Rough figures, taken from calculations and perturbed at random

With approximate HSE06, we obtain for the H(i)-Mg(Ti) associate in rutile TiO2 (P42/mnm, tetragonal) (remark: sensitive to the host's soft mode; the host may rearrange around Mg_Ti–H_i(+1)) a binding energy Eb for (Mg(Ti)-H(i))^{+1} from Mg(Ti)^{0} + H(i)^{+1} (energy released on pairing) of 0.75 eV.

With approximate HSE06, we obtain for the V(Al)-Be(Al) associate in AlN (remark: Be_Al–v_Al(+2) can rearrange into a lower defect; the host may rearrange around Be_Al–v_Al(+2); Be_Al–v_Al(+1) can rearrange into a lower defect; the host may rearrange around Be_Al–v_Al(+1); Be_Al–v_Al can rearrange into a lower defect) a trap level Et − Ev (+2/+1) of 0.98 eV.